Task: estimate the ML-r2SCAN result for DyGaCo2Si8Pd3 (space group P63mc).
Answer: plasma frequency 3.4 eV